Machine-learning estimates, not calculations

orthorhombic Zr2Se(110)/hexagonal ZrTe(10-11) interface by estimated r²SCAN+rVV10 => separation work 2.5 J m⁻²